Learned estimates of DFT results for real and hypothetical materials (not simulated directly):

Formula & Space group & Functional & Shear modulus [GPa] \\
\hline
C₂Hf₇NTa₄ & P1 & ML-r²SCAN & 85 \\
Sr8Mn3Ta4WO24 & Pm-3m & ML-r²SCAN+U & 81 \\
Ca₂CrO₃ & Immm & ML-r²SCAN & 80 \\
AcGaN₂ & P2₁/c & ML-r²SCAN & 40 \\